Estimates, from a fitted model

# ML-estimated phononic thermal conductivity [W/(m K)]; ML-estimated shear modulus [GPa]
stannite SnZnAg2Te4: 1.03 15.4
Si4Ru5: 4.05 103
Be2EuSb2: 6.6 33.9
Ti7CdCu2Sb4: 4.40 59
ordered CsTe0.5Se1.5 (P2_1/c): 0.399 6.6
RuGa2.92Ti0.08: 3.01 64
CuCdSeS: 3.26 18.0
Rb0.0004Cu0.0096Bi2Se3: 0.97 18.9
dipotassium diselenide: 0.75 8.7
Sb2Ge0.05Te0.95Ru: 1.56 39.8
Nb0.8514Si0.0086CaPt: 3.84 37.2
PrLi3As2: 2.87 43.3
Sr5Ga0.4Al1.6Sb6: 0.93 22.7
Pb0.44Ge0.56S: 1.00 18.4
Ce0.8633Sm0.0267Fe4Sb12.02: 1.48 59
Sr2GeAs2: 1.40 28.9